Estimates, from a fitted model

For each compound: ML-estimated shear modulus [GPa]; ML-estimated bulk modulus [GPa]; ML-estimated highest phonon frequency [THz]; ML-estimated T_m [K]
W2NbBiO8 | 57 104 27 1400
KMnVSe4 | 9 18.1 11 1000
RhAsSi | 90 160 12 1500
Sn4Cu2Ho3Li3 | 41 67 9.4 1400
Ni1.8Ca0.2BiO4 | 56 136 19 1500
CuPrGe (No. 194) | 45 84 6.8 1500
K0.75Cs0.25F | 15 30.0 6.2 1100
Hf0.92Te0.1Se0.9 | 67 123 6.8 2200
CuSeO4 | 29 54 28 850
Co5SiGe2 | 80 189 12 1300
Li4Er2Zr2C2O13 | 51 101 40 1600
ZnSr2Ge9N14 | 73 134 28 1700
Mg0.93Mn0.07H2O2 | 36 42.0 120 970
Mn0.98Mg0.0092Sr0.0008Ca0.01CO3 | 48 111 43 1300
Al2BaGd2O7 | 90 155 22 2100
GaTiHf2N2 | 120 206 17 2300
PbHfO4 | 63 177 21 1900
VNbFe | 79 208 10 1700
P0.29Ge0.71 | 39 52 10 860
In0.995Ga0.005HO2 | 56 117 58 1500
BiAlSr2Te5 (No. 36) | 17 31.6 9.2 1100
Ti3Si0.28Ge0.72C2 | 130 179 20 2500
VNbCr2O8 | 77 118 27 1900
CoHS2 | 35 64 44 1000